Learned estimates of DFT results for real and hypothetical materials:

- monoclinic ZrSi2O6 (#15), (110) face: ML-DFT (r2SCAN) ionization potential 7.32 eV